{"formula": "Ga2O3Zr", "sg": "P-31m", "xc": "ML-r2SCAN", "plasma frequency [eV]": 3.25}
{"formula": "Rb2NpIr3Se12", "sg": "R-3m", "xc": "ML-r2SCAN", "plasma frequency [eV]": 1.25}
{"formula": "NaSn9Te11", "sg": "Amm2", "xc": "ML-r²SCAN+rVV10", "plasma frequency [eV]": 2.24}
{"formula": "ordered Ca2LaSe1.2S1.8", "sg": "R-3m", "xc": "ML-r2SCAN", "plasma frequency [eV]": 2.69}
{"formula": "InNi2Tb2", "sg": "P4/mbm", "xc": "ML-r2SCAN", "plasma frequency [eV]": 3.81}
{"formula": "AlSr2Zn3", "sg": "P-6m2", "xc": "ML-r2SCAN", "plasma frequency [eV]": 4.68}
{"formula": "MgTi2Ta", "sg": "P4/mmm", "xc": "ML-r2SCAN", "plasma frequency [eV]": 3.03}
{"formula": "VTc2Se4", "sg": "P1", "xc": "ML-r2SCAN", "plasma frequency [eV]": 0.37}
{"formula": "Bi2Pt6Se", "sg": "C2/m", "xc": "ML-r2SCAN", "plasma frequency [eV]": 3.40}
{"formula": "Au2Rh2Sc5", "sg": "Cmce", "xc": "ML-r2SCAN", "plasma frequency [eV]": 2.31}
{"formula": "Y2MnCoSi2", "sg": "P-4m2", "xc": "ML-r2SCAN", "plasma frequency [eV]": 2.24}
{"formula": "Cu3Ni2P4Ru", "sg": "Cm", "xc": "ML-r2SCAN", "plasma frequency [eV]": 3.50}
{"formula": "Li2PdSr8", "sg": "C2/m", "xc": "ML-r2SCAN", "plasma frequency [eV]": 2.09}
{"formula": "AuCu4Gd", "sg": "F-43m", "xc": "ML-r2SCAN", "plasma frequency [eV]": 3.27}
{"formula": "ordered Ba0.5Sr0.5Al2Ag", "sg": "P-3m1", "xc": "ML-r2SCAN", "plasma frequency [eV]": 4.03}
{"formula": "Ge2HMnTb2", "sg": "P4/mbm", "xc": "ML-r2SCAN", "intraband plasma energy at the r2SCAN level [eV]": 1.54}
{"formula": "Sn2Sr", "sg": "P6_3mc", "xc": "ML-r2SCAN", "plasma frequency [eV]": 1.21}
{"formula": "Y2Fe5Si4", "sg": "Fmmm", "xc": "ML-r2SCAN", "plasma frequency [eV]": 1.77}
{"formula": "Y28Ti4C7O8", "sg": "Imma", "xc": "ML-r2SCAN", "plasma frequency [eV]": 1.41}
{"formula": "ScCoIrB2", "sg": "I-4m2", "xc": "ML-r2SCAN", "plasma frequency [eV]": 4.82}
{"formula": "Sr4InCu10Si2", "sg": "C2/m", "xc": "ML-r2SCAN", "plasma frequency [eV]": 3.22}
{"formula": "Ta3S2", "sg": "I4/mmm", "xc": "ML-r²SCAN+rVV10", "plasma frequency [eV]": 4.50}
{"formula": "Pa2TaZn6", "sg": "P6/mmm", "xc": "ML-r2SCAN", "plasma frequency [eV]": 3.13}
{"formula": "Ca2In5Sn", "sg": "Pbam", "xc": "ML-r2SCAN", "plasma frequency [eV]": 5.85}